# Surrogate-model predictions for possibly hypothetical materials

Sr2MgP2 in Cmc21, #36, absolute temperature 300 K; ML-r2SCAN+rVV10; Cv-weighted anharmonic phonon linewidth as % of frequency: 1.47
KMoF6 in C2/m, #12; ML-r2SCAN+U and HSE06; Δn: 0.012
C32H28Cl2CuN4 in P-1, #2; ML-r2SCAN+rVV10 shifted to the HSE06 gap; absorption coefficient at 589 nm from direct transitions: 0.0 per μm
YGeBO5 in P31, #144, absolute temperature 300 K; ML-r²SCAN; median relaxation time of heat-carrying phonons: 4.5 ps
Ba3Sn2N2 in I4/mmm, #139; ML-r²SCAN; product of electrical resistivity ρ and carrier mean free path λ: 31.1 ×10⁻¹⁶ Ω m²
K3BO3 in I-43m, #217; ML-r²SCAN; E_ZPE: 66.5 meV per atom
SrVCu3Ag in R3m, #160, neutral Va_Cu defect, Cu-rich conditions; ML-r²SCAN; change in net magnetisation: 0.13 μ_B
HfTcZn11 in C2/m, #12; ML-r²SCAN; reflectance at the dip minimum: 52.0 %